According to ML-r2SCAN, Sc₂Sn₈Al [P4/mmm] has a volume of 25 Å³ per atom.
According to ML-r2SCAN, Hf2Rh9Tc [Pmm2] has a volume of 15 Å³ per atom.
At the ML-r2SCAN level, CdBCu₂ [Pmc2₁] shows a volume of 13 Å³ per atom.
At the ML-r²SCAN+rVV10 level, NaZn₆IO₄F₁₂ [Pmmm] shows a volume of 12 Å³ per atom.
According to ML-r2SCAN, La2SiGe2PPd4 [R-3] has a volume of 19 Å³ per atom.
According to ML-r²SCAN+rVV10, Ba₆Ge₃Pt₃Se₁₁S₃ [I4/m] has a volume of 27 Å³ per atom.
At the ML-r2SCAN level, MgNiPt4Zn4 [P21/m] shows a volume of 14 Å³ per atom.
At the ML-r²SCAN+rVV10 level, AuTe₂I [Pmma] shows a volume of 32 Å³ per atom.
At the ML-r²SCAN+rVV10 level, HgGaI₄ [P4₂/n] shows a volume of 41 Å³ per atom.
According to ML-r²SCAN+rVV10, Ba₄Se₃O [P2/c] has a volume of 33 Å³ per atom.
According to ML-r²SCAN+rVV10, Ag₃FeHfO₅ [Pc] has a volume of 13 Å³ per atom.
At the ML-r2SCAN level, MgCo₃Pt₄Rh₂ [P3̄] shows a volume of 14 Å³ per atom.